Throughout this document, values are a machine-learned model's estimates of what the named functional would produce, not calculations or measurements. Some random noise has been added.

Here the binding energy (positive if they attract) (between neutral defects) for a Cr dopant on a Zr site neighboring a Ca dopant on a Zr site in monoclinic zirconium oxide is given by surrogate HSE06 as 1.1 eV.
Surrogate r2SCAN puts the solute segregation energy (energy with the dopant at its preferred interface site less that with it in the semiconductor) for an extra Hf atom between lattice sites at an interface site in the In0.8Nb0.2O1.7/Si(001) stack (remark: an idealized interface; a learned potential made the glass) at -5.93 eV.
The predicted stepwise interstitial binding energy for an interstitial vanadium atom trapped by a vacancy whose nearest neighbours include three Sb in diamond-cubic Ge (Fd-3m, #227) (remark: all defects neutral), using surrogate HSE06, is 2.0 eV.
Based on surrogate HSE06, the binding energy (positive if they attract) (between neutral defects) for a complex of an oxygen interstitial and manganese incorporated on the cerium sublattice in ceria (CeO2) is estimated at about 1.7 eV.
Surrogate r2SCAN | an interstitial Pt atom at the interface that SiGe(110) forms with ZrSi2 (remark: an idealized interface) | bulk-to-interface segregation energy | -2.5 eV
Entry for a pair made of As on the Si site and Ni on the Si site in zinc blende Si$_{0.5}$Ge$_{0.5}$ (atomically ordered alloy): surrogate HSE06 binding energy (positive if they attract) (between neutral defects) = 1.4 eV.
We consider an extra Ta atom between lattice sites at the buried interface of Tl-covered Si(001) (remark: an idealized interface), for which the surrogate r2SCAN segregation energy (best interface site versus semiconductor bulk, negative values favour pile-up) is -0.59 eV.
Next is a substitutional S atom at the junction of Sc5Si3 (Mn5Si3 type) and SiGe(001) (remark: an idealized interface), where surrogate r2SCAN puts the interface segregation energy (lowest-energy interface site minus semiconductor bulk site) at about -3.9 eV.
For reference, the surrogate HSE06 binding energy (positive if they attract) (between neutral defects) for a Ca_Si-Cu_Si pair in zinc-blende Si0.5Ge0.5 (ordered arrangement of the alloy atoms) is 1.1 eV.
For the Pt(001)-on-zircon-structured ZrSiO4(100) interface carrying 12.0 Al atoms per square nanometre (remark: not checked against measurements), we find the surrogate r2SCAN work of separation to be 1.2 J/m2.
Method: surrogate r2SCAN; property: interfacial segregation energy; structure: a single vanadium interstitial placed at the Gd5Si3 (relaxed from COD 1533596)-on-Si(111) interface (remark: an idealized interface); value: about -2.02 eV.
Our surrogate HSE06 estimate of the binding energy (positive if they attract) (between neutral defects) for a palladium–selenium defect pair (Pd_i–Se_Ge) in zinc-blende SiGe (ordered alloy) is about 0.95 eV.
Turning to Au at an interstitial site at the Ga2O3/Si3Ge(001) interface (remark: an idealized interface; a learned potential made the glass), the surrogate r2SCAN interface segregation energy (referenced to the dopant inside the semiconductor, negative if the best interface site attracts it) amounts to -1.56 eV.
Property: total cluster binding energy; system: the Bi2CV complex in Ge (remark: all defects neutral); surrogate HSE06 value: 3.5 eV.
